{"compound": "Mn14V3Cu9C2 (manganese vanadium copper carbide)", "space_group": "P-3m1, #164", "method": "ML-DFT (r2SCAN)", "reflectance (633 nm) [%]": 54.6}
{"compound": "Rh8Ag4BiGa3 intermetallic", "space_group": "P-43m, #215", "method": "ML-DFT (r2SCAN)", "cohesive energy [eV/atom]": 4.24}